At the ML-r2SCAN level, the Ba-Hg-Sc compound BaHg2Sc2 (P4/nmm) shows a predicted band gap of 0.00 eV.
At the ML-r2SCAN+rVV10 level, the sodium lithium plutonium sulfide NaLiPuS3 (P2_1/m) shows a predicted band gap of 0.49 eV.